Predictions of a model fitted to DFT for materials that may not exist (not first-principles results).

According to ML-r2SCAN, quasi-harmonic to first order, F6 Fe1 K1 Li1 Tl1 (F-43m) has a direction-averaged linear expansion coefficient αL(300 K) computed with the r2SCAN functional of 36.2 ×10⁻⁶ K⁻¹.

At the ML-r2SCAN+rVV10, quasi-harmonic to first order level, Hg5 O3 Te1 (P-4m2) shows a direction-averaged linear expansion coefficient αL(300 K) computed with the r2SCAN functional of 10.6 ×10⁻⁶ K⁻¹.

At the ML-r2SCAN+rVV10, quasi-harmonic to first order level, B22P3Se4 (P-3m1) shows a direction-averaged linear expansion coefficient αL(300 K) computed with the r2SCAN functional of 5.2 ×10⁻⁶ K⁻¹.

At the ML-r2SCAN, quasi-harmonic to first order level, In3 Si1 Ta3 (Fd-3m) shows a direction-averaged linear expansion coefficient αL(300 K) computed with the r2SCAN functional of 9.9 ×10⁻⁶ K⁻¹.

At the ML-r²SCAN level, Al1 Pd2 V1 (P4/mmm) shows a mean linear CTE at 300 K of 11.6 ×10⁻⁶ K⁻¹.

At the ML-r²SCAN level, P4 Pt3 (Pbca) shows a mean linear CTE at 300 K of 5.4 ×10⁻⁶ K⁻¹.

According to ML-r2SCAN, quasi-harmonic to first order, Nd2Bi2C3O4 (P1) has a direction-averaged linear expansion coefficient αL(300 K) computed with the r2SCAN functional of 9.3 ×10⁻⁶ K⁻¹.

At the ML-r²SCAN level, N2 Si2 Zr1 (R-3m) shows a mean linear CTE at 300 K of 5.6 ×10⁻⁶ K⁻¹.

According to ML-r2SCAN, quasi-harmonic to first order, Ti3N (Pmmn) has a direction-averaged linear expansion coefficient αL(300 K) computed with the r2SCAN functional of 6.4 ×10⁻⁶ K⁻¹.

According to ML-r2SCAN, quasi-harmonic to first order, Cr4 Fe1 Pt3 Sb1 Se3 (P4/nmm) has a direction-averaged linear expansion coefficient αL(300 K) computed with the r2SCAN functional of 13.7 ×10⁻⁶ K⁻¹.

At the ML-r2SCAN, quasi-harmonic to first order level, As4 Mg2 Mn3 Pr1 (Fm-3m) shows a direction-averaged linear expansion coefficient αL(300 K) computed with the r2SCAN functional of 14.1 ×10⁻⁶ K⁻¹.

According to ML-r²SCAN, Ir1 Mn3 (Pm-3n) has a mean linear CTE at 300 K of 11.2 ×10⁻⁶ K⁻¹.

According to ML-r2SCAN+rVV10, Er1 I3 O9 (P2_1/c) has a mean linear CTE at 300 K of 12.4 ×10⁻⁶ K⁻¹.

According to ML-r2SCAN, quasi-harmonic to first order, La3Ti4P5Pd3 (P-31m) has a direction-averaged linear expansion coefficient αL(300 K) computed with the r2SCAN functional of 10.9 ×10⁻⁶ K⁻¹.

According to ML-r2SCAN+rVV10, quasi-harmonic to first order, Fe5 Ge4 Zr2 (P6_3/mmc) has a direction-averaged linear expansion coefficient αL(300 K) computed with the r2SCAN functional of 10.3 ×10⁻⁶ K⁻¹.

According to ML-r²SCAN, Zr2InN (Cmc21) has a mean linear CTE at 300 K of 8.1 ×10⁻⁶ K⁻¹.

At the ML-r2SCAN, quasi-harmonic to first order level, Mn4 S5 Zn1 (I4/mmm) shows a direction-averaged linear expansion coefficient αL(300 K) computed with the r2SCAN functional of 16.2 ×10⁻⁶ K⁻¹.

At the ML-r2SCAN, quasi-harmonic to first order level, Li3Pd2Al13 (P4332) shows a direction-averaged linear expansion coefficient αL(300 K) computed with the r2SCAN functional of 15.6 ×10⁻⁶ K⁻¹.

At the ML-r²SCAN level, C1 Si6 Ta2 Ti14 (P2_1/m) shows a mean linear CTE at 300 K of 7.3 ×10⁻⁶ K⁻¹.

According to ML-r²SCAN, Ga1 In1 Mo2 N2 Nb2 (I4/mmm) has a mean linear CTE at 300 K of 7.9 ×10⁻⁶ K⁻¹.

At the ML-r2SCAN+rVV10, quasi-harmonic to first order level, Be1 O4 Te1 (I-4) shows a direction-averaged linear expansion coefficient αL(300 K) computed with the r2SCAN functional of 9.9 ×10⁻⁶ K⁻¹.

According to ML-r²SCAN, Cr1 N3 Ti2 (Immm) has a mean linear CTE at 300 K of 6.9 ×10⁻⁶ K⁻¹.

According to ML-r2SCAN, quasi-harmonic to first order, Al2 Ge1 Y2 (Cmcm) has a direction-averaged linear expansion coefficient αL(300 K) computed with the r2SCAN functional of 11.1 ×10⁻⁶ K⁻¹.

According to ML-r²SCAN, Li4GaNiC2 (P63/mmc) has a mean linear CTE at 300 K of 19.9 ×10⁻⁶ K⁻¹.

According to ML-r²SCAN, Sb1 Ti2 (I4/mcm) has a mean linear CTE at 300 K of 10.3 ×10⁻⁶ K⁻¹.

At the ML-r²SCAN level, Al2 Ca2 Nb2 O15 P2 (P4_2/mnm) shows a mean linear CTE at 300 K of 5.3 ×10⁻⁶ K⁻¹.

According to ML-r²SCAN, Na6Tm4Zn3Sn3S18 (P1) has a mean linear CTE at 300 K of 14.5 ×10⁻⁶ K⁻¹.

According to ML-r²SCAN, Be1 O9 Si4 (P321) has a mean linear CTE at 300 K of 4.0 ×10⁻⁶ K⁻¹.

At the ML-r2SCAN, quasi-harmonic to first order level, YNi2Si2 (I-43d) shows a direction-averaged linear expansion coefficient αL(300 K) computed with the r2SCAN functional of 9.9 ×10⁻⁶ K⁻¹.

At the ML-r²SCAN level, ordered Si0.875Ge0.125O2 (I-4m2) shows a mean linear CTE at 300 K of 3.1 ×10⁻⁶ K⁻¹.

According to ML-r2SCAN, quasi-harmonic to first order, NaBS2 (I-42d) has a direction-averaged linear expansion coefficient αL(300 K) computed with the r2SCAN functional of 16.7 ×10⁻⁶ K⁻¹.

At the ML-r2SCAN, quasi-harmonic to first order level, Rh4 Zn9 (I-43m) shows a direction-averaged linear expansion coefficient αL(300 K) computed with the r2SCAN functional of 13.0 ×10⁻⁶ K⁻¹.